Estimated by a model fitted to DFT

Compound & Theory & Remark & Result \\
\hline
Ca(001) on N-ended MoN(11−20) (δ-MoN structure) & ML-estimated r2SCAN+rVV10 & this method has passed no lab check, and failed one on pairs that react & interface separation energy 2.42 J/m2 \\
Fm-3m K2O(110) on F-43m SiC(100) & ML-estimated r2SCAN+rVV10 & - & work of separation per unit area 2.82 J/m2 \\
orthorhombic AgCuS(010)/cubic InP(110) & ML-estimated r2SCAN+rVV10 & - & work of separation per unit area 0.94 J/m2 \\
LiF(001) (rock salt type)/Ca(111) interface & ML-estimated r2SCAN+rVV10 & this method failed a lab check: a work of adhesion's change between two substrates & interface separation energy 0.25 J/m2 \\
Pm-3m Sc3InN(110) on Cmcm BaPdS2(110) & ML-estimated r2SCAN+rVV10 & this method failed a lab check: work of separation & work of separation per unit area 2.34 J/m2 \\
inverse perovskite Ti$_{3}$AlN(110)/tetragonal CuGaS$_{2}$(101) & ML-estimated r2SCAN+rVV10 & this method failed a lab check: work of separation & work of separation per unit area 2.95 J/m2 \\
Pm-3n V3Sn(111) on P213 PdGa(111) & ML-estimated r2SCAN+rVV10 & - & work of separation per unit area 4.28 J/m2 \\
full-Heusler Co$_{2}$MnSn(110)/pyrite-type PdAs$_{2}$(110) & ML-estimated r2SCAN+rVV10 & - & work of separation per unit area 2.71 J/m2 \\
cubic Co$_{2}$MnSi(110)/orthorhombic perovskite NdScO$_{3}$(100) & ML-estimated r2SCAN+rVV10 & this method failed a lab check: work of separation & work of separation per unit area 1.74 J/m2 \\
fcc Cu(111)/orthorhombic perovskite BaTiO$_{3}$(100) & ML-estimated r2SCAN+rVV10 & this method failed a lab check: work of separation & work of separation per unit area 1.16 J/m2 \\
hexagonal NbSe$_{2}$(0001)/trigonal MgAl$_{2}$C$_{2}$(0001) & ML-estimated r2SCAN+rVV10 & this method failed a lab check: work of separation & work of separation per unit area 1.42 J/m2 \\
BaO-terminated BaZrO$_{3}$(001) (cubic perovskite type)/Nb(110) interface & ML-estimated r2SCAN+rVV10 & this method failed a lab check: a work of adhesion's change between two substrates & interface separation energy 1.05 J/m2 \\
orthorhombic Ag$_{3}$Sn(100)/cubic antiperovskite Ca$_{3}$PN(110) & ML-estimated r2SCAN+rVV10 & this method failed a lab check: work of separation & work of separation per unit area 1.07 J/m2 \\
B2 TmTl(111)/hexagonal WS$_{2}$(0001) & ML-estimated r2SCAN+rVV10 & this method failed a lab check: work of separation & work of separation per unit area 1.31 J/m2 \\
C2/m CuAl(001) on Pca21 PtGeSe(100) & ML-estimated r2SCAN+rVV10 & this method failed a lab check: work of separation & work of separation per unit area 1.91 J/m2 \\
cubic LaSn$_{3}$(111)/hexagonal ZnO(0001)B & ML-estimated r2SCAN+rVV10 & this method failed a lab check: work of separation & work of separation per unit area 2.08 J/m2 \\